ML-r²SCAN+U gives Si2Sb2O7 (space group Fd-3m) (at 300 K) a kL (no isotope scattering) of 2.96 W/(m K).
ML-HSE predicts that the (101) surface of SrFe2Se4 (space group Cmcm) (from the bulk band edges) has an ionization potential (IP) of 5.83 eV.